HfZr2ZnGe2Pd2 (P4/mmm) | ML-r2SCAN | interband contribution to ε2 at 0.75 eV 37
Ni14Zn7Mg8CaBa8 (P-42m) | ML-r2SCAN | interband contribution to ε2 at 0.75 eV 43
Nb2Sc3NaSiTe6 (Cmm2) | ML-r2SCAN+rVV10 | interband contribution to ε2 at 0.75 eV 6
AlCuNiLa (R3m) | ML-r2SCAN | interband contribution to ε2 at 0.75 eV 40